Machine-learning estimates, not calculations

hexagonal PtSb(10-10) with a bcc Na(110) overlayer by ML-predicted r2SCAN+rVV10 -> interface separation energy 1.4 J/m²